These notes report only estimates from a machine-learned model of what the named methods would give, not calculations or measurements. Some random noise has been added.

We consider NiAl(110) in contact with antifluorite-type Li2O(110) across an interface containing Si at an areal density of 5.7 nm^-2 (remark: not checked against measurements), for which the estimated r2SCAN relaxed adhesion energy (work per area to split the interface, minimized over which surface keeps the impurity) is 1.3 J/m2.
The pairing energy (isolated neutral defects minus neutral pair, positive if bound) obtained with estimated HSE06 for a defect pair in germanium with a single Nb atom replacing Ge next to a substitutional Ag atom is 1.0 eV.
Turning to an overlayer of TiN(001) on TaN-ended Ta2N(11-21) (ε-Fe2N structure) with Ti at an areal density of 5.9 nm^-2 at the buried interface (remark: not checked against measurements), the estimated r2SCAN relaxed adhesion energy (work per area to split the interface, minimized over which surface keeps the impurity) amounts to 1.8 J/m2.
Estimated HSE06 | the 1NN complex of one Au atom in an interstitial position with the Li_i defect in GeO2 (P42/mnm) | pair binding strength (energy by which the neutral pair lies below its separate neutral constituents) | 2.1 eV
The pair binding energy (neutral charge states, negative if unbound) that estimated HSE06 assigns to germanium with the Li-on-Ge substitution sitting right next to the N interstitial is 1.8 eV.
